| Crystal | Space group | Theory | Result |
|---|---|---|---|
| W3Ni3As2P | P-62m | ML-r2SCAN | log moment slope with log volume 5.71 |
| YMgRu2Ge2 (yttrium magnesium ruthenium germanide) | #99 | ML-r2SCAN | interband ε2 (3 eV) 12.1 |